Estimated by a model fitted to DFT

Calculations on the Sc_Si–Re_Zr pair in tetragonal ZrSiO4 (I41/amd) with ML-predicted HSE06 (remark: shallow levels aren't counted) yield a (−1/−2) CTL above the VBM of 5.83 eV.